Surrogate-model predictions

Within estimated HSE06, the P_Sb-S_Sb pair in zinc-blende GaSb (space group F-43m) is found to have an energy lowering upon pairing, P_Sb(0) + S_Sb(-1) → P_Sb–S_Sb(-1) of 0.1 eV.